Estimates from a network trained on simulations for real and hypothetical materials (not first-principles results)

The Mo_V defect in V2O9Se2 (P21/c) was studied in ML-HSE06 hybrid DFT (remark: further charges may be stable), where its (+/0) level relative to the valence band maximum equals 2.29 eV.

The V_Ge defect in BeGeAsP (Cc) was studied in ML-r2SCAN with HSE06 band edges (remark: further charges may be stable), where its (+/0) level relative to the valence band maximum equals 0.21 eV.